ML-r2SCAN+rVV10 predicts that R-3m PtCoO2(0001) on top of R-3m La2GeI2(0001) (remark: this method failed a lab check) has a work of separation of 1.68 J/m². ML-r2SCAN gives the (10-10) facet of hexagonal PtTiHf in P63/mmc a surface energy of 1.95 J/m2. ML-r2SCAN gives the (101) facet of tetragonal Fe4Ti2Ho in I4/mmm an adsorption energy of OH by r2SCAN of -2.28 eV. ML-r2SCAN predicts that the Ga–Ca antisite pair in cubic Ga7Ca6O16 in I-43d (charge: 0) has an energy to exchange two nearby atoms of 2.03 eV. ML-r2SCAN gives a dilute S solute in Ir in Fm-3m a heat of solution from its element of 2.83 eV. ML-r2SCAN gives a single lanthanum impurity atom in tetragonal Sn in I41/amd a heat of solution from its element of -1.61 eV. ML-r2SCAN+rVV10 predicts that tetragonal Hg3Ga2In4Ba3Te12 in P4/nbm has a mean lattice thermal conductivity with one isotope of each element at 300 K by the Boltzmann equation in r2SCAN of 0.47 W/(m K). ML-r2SCAN with hybrid band edges predicts that GaN with an amorphous Ge0.9N0.1O1.95 overlayer (remark: a learned potential made the glass; this method failed a lab check) has an electron barrier of 0.94 eV. ML-r2SCAN gives the InHf/amorphous ZrO2 interface (remark: a learned potential made the glass) a unrelaxed work of separation of 2.16 J/m². ML-r2SCAN predicts that the (10-14) surface of GaIn3O6 in R-3 (from the bulk band edges) has an ionization potential of 6.85 eV. ML-r2SCAN+rVV10 predicts that Ba2SiTe2Se2 in P21/m (remark: without LO-TO splitting) has a highest zone-center phonon of 415 cm-1. ML-r2SCAN+rVV10 with HSE06 band edges predicts that a Fm-3m Cu(110)/P41212 SiO2(100) Schottky contact (remark: this method failed a lab check) has an electron barrier of 3.59 eV. ML-r2SCAN+rVV10 gives Sb38In12Te50 glass (remark: a learned potential made the glass) a formation energy of -0.05 eV/atom. ML-HSE06 predicts that C6H10N2O2 in P-1 has a predicted band gap of 5.38 eV. ML-r2SCAN predicts that the (001) facet of tetragonal Ag2CaSi2 in I4/mmm has a work function of 3.80 eV. ML-r2SCAN+rVV10 predicts that Fd-3m LaNi2(111) on top of P41212 SiO2(001) (remark: this method failed a lab check) has a work of separation of 3.02 J/m².